Estimates for ideal, clean interfaces

K<sub>2</sub>PdCl<sub>6</sub>(111) covered by Co<sub>2</sub>MnSi(111)
functional: ML-r2SCAN+rVV10
remark: this method failed a lab check: work of separation
work of separation: 1.9 J/m²

Fm-3m Ni(111) on Cmcm ZrSi2(010)
functional: ML-r2SCAN+rVV10
work of separation: 4.8 J/m²